# Machine-learning estimates

| Formula | Symmetry | Theory | √⟨v_F²⟩ [×10⁵ m/s] |
|---|---|---|---|
| Sr4Lu2Cu3MoO12 | Pmmn | ML-r²SCAN | 3.19 |
| Hf6MgGaFe8Ru4 | R3m | ML-r²SCAN | 2.53 |
| HfTa2As | Cmcm | ML-r²SCAN | 5.00 |
| Fe4Rh3Al2 | C2/m | ML-r²SCAN | 4.66 |
| BaSrCrFeCoRh | C2 | ML-r²SCAN | 2.44 |
| Ba5Sc5AlSi2Sn | Cmmm | ML-r²SCAN | 2.13 |
| Mg2CuPt | P4/nmm | ML-r²SCAN | 9.6 |
| CaLaAuSn | F-43m | ML-r²SCAN | 4.27 |
| BiMg2GeSe4 | Cmcm | ML-r2SCAN+rVV10 | 5.88 |
| Zn2Cu2Ge3 | Cmcm | ML-r²SCAN | 8.1 |
| Ba12Ra18Ge10F5 | P2_1/c | ML-r²SCAN | 1.94 |
| antiperovskite Ni3InC | - | ML-r²SCAN | 3.59 |